Machine-learning estimates, not calculations

- SnSe (100) [Pnma] with a 413 MAX phase AlTi4N3 (0001) overlayer: estimated r2SCAN+rVV10 (remark: this method failed a lab check: work of separation) work of separation 2.76 J/m^2
- trigonal La2O3 (0001) with a trigonal Ac2O3 (0001) overlayer: estimated r2SCAN+rVV10 work of separation 1.88 J/m^2